Neither calculated nor measured, every value below is a machine-learned model's estimate of what the named method would find. Some random noise has been added.

The ML-r2SCAN result for the segregation energy (final minus initial energy as the dopant leaves the semiconductor interior for the best interface site) of the Co interstitial at the IrSn2/Si(110) interface (remark: an idealized interface) is -2.0 eV.
The entry for the W_i defect where W meets Ge(111) (remark: an idealized interface) records the ML-r2SCAN segregation energy per dopant atom as -4.20 eV.
In the case of B at an interstitial site at the interface that Si(001) forms with La2Ni3 (relaxed from COD 1540869) (remark: an idealized interface), the interface segregation energy from ML-r2SCAN is -3.7 eV.
With exchange and correlation described by ML-r2SCAN, the segregation energy (negative when the best interface site is more stable than a site inside the semiconductor) for Al at a site normally held by Ge at the WGe2/Ge(111) interface (remark: an idealized interface) is -0.94 eV.
